Estimates for ideal, clean interfaces

Within estimated r2SCAN+rVV10, cubic TaN(100) on top of orthorhombic ThS$_{2}$(100) (remark: this method failed a lab check: work of separation) is found to have an interfacial work of separation of 1.4 J m⁻².

hexagonal LiPd(0001) on top of orthorhombic Cr$_{3}$C$_{2}$(001) was studied in estimated r2SCAN+rVV10, where its interfacial work of separation equals 3.3 J m⁻².

rhombohedral KSmS$_{2}$(10$\bar{1}$4) on top of tetragonal SrS$_{2}$(001) was studied in estimated r2SCAN+rVV10, where its interfacial work of separation equals 0.5 J m⁻².

Fd-3m Ge(100) on I-42d CuInSe2(110) was studied in estimated r2SCAN+rVV10, where its interfacial work of separation equals 0.9 J m⁻².

Within estimated r2SCAN+rVV10, I4/mcm Zr2Si(101) on Fm-3m Ir(100) is found to have an interfacial work of separation of 5.6 J m⁻².

Within estimated r2SCAN+rVV10, trigonal MgCl$_{2}$(0001) on top of orthorhombic CaSO$_{4}$(001) is found to have an interfacial work of separation of 0.2 J m⁻².

Within estimated r2SCAN+rVV10, Ba(110) on TiO2(101) (rutile structure) (remark: this method failed a lab check: a work of adhesion's change between two substrates) is found to have an interfacial work of separation of 1.7 J m⁻².

Within estimated r2SCAN+rVV10, cubic Nb$_{3}$Sn(100) on top of orthorhombic MoO$_{3}$(100) (remark: this method failed a lab check: work of separation) is found to have an interfacial work of separation of 3.2 J m⁻².

Within estimated r2SCAN+rVV10, cubic Ir(100) on top of cubic ZrIr$_{3}$(100) is found to have an interfacial work of separation of 7 J m⁻².

P4/mmm CoPt(101) on P42/mnm RuO2(100) was studied in estimated r2SCAN+rVV10, where its interfacial work of separation equals 2.3 J m⁻².

hexagonal NiSb(0001) on top of cubic SrCl$_{2}$(110) was studied in estimated r2SCAN+rVV10 (remark: this method failed a lab check: work of separation), where its interfacial work of separation equals 1 J m⁻².

rhombohedral La$_{2}$GeI$_{2}$(0001) on top of cubic InAs(111)A was studied in estimated r2SCAN+rVV10, where its interfacial work of separation equals 0.2 J m⁻².

tetragonal TiAl(110) on top of cubic TaN(100) was studied in estimated r2SCAN+rVV10, where its interfacial work of separation equals 2.6 J m⁻².

Within estimated r2SCAN+rVV10, cubic HoTl(100) on top of tetragonal Nb$_{5}$Si$_{3}$(100) is found to have an interfacial work of separation of 3.4 J m⁻².

Within estimated r2SCAN+rVV10, I41/a BaWO4(001) on P-3m1 MgBe2N2(10-11) is found to have an interfacial work of separation of 0.7 J m⁻².

cubic VIr$_{3}$(100) on top of rhombohedral SrCN$_{2}$(01$\bar{1}$2) was studied in estimated r2SCAN+rVV10 (remark: this method failed a lab check: work of separation), where its interfacial work of separation equals 1.4 J m⁻².

Within estimated r2SCAN+rVV10, P6/mmm MgB2(0001) on I4/mmm Th2N2Te(103) (remark: this method failed a lab check: work of separation) is found to have an interfacial work of separation of 2.4 J m⁻².

Within estimated r2SCAN+rVV10, cubic BP(110) on top of tetragonal NaMgAs(001) is found to have an interfacial work of separation of 0.5 J m⁻².

I41/amd ScVO4(101) on P42/mnm MnF2(100) was studied in estimated r2SCAN+rVV10, where its interfacial work of separation equals 0.8 J m⁻².

cubic HfRu(111) on top of hexagonal Co(0001) was studied in estimated r2SCAN+rVV10, where its interfacial work of separation equals 4 J m⁻².

cubic HoTl(100) on top of monoclinic Cu$_{6}$Sn$_{5}$(001) was studied in estimated r2SCAN+rVV10, where its interfacial work of separation equals 2.8 J m⁻².

Fd-3m TiW(110) [bcc (110)] on I-4 Ni3P(110) was studied in estimated r2SCAN+rVV10, where its interfacial work of separation equals 4.3 J m⁻².

trigonal Zr$_{5}$Te$_{6}$(11$\bar{2}$0) on top of cubic LaPb$_{3}$(100) was studied in estimated r2SCAN+rVV10, where its interfacial work of separation equals 1.6 J m⁻².

orthorhombic V$_{6}$Si$_{5}$(011) on top of tetragonal PdHg(110) was studied in estimated r2SCAN+rVV10, where its interfacial work of separation equals 2.5 J m⁻².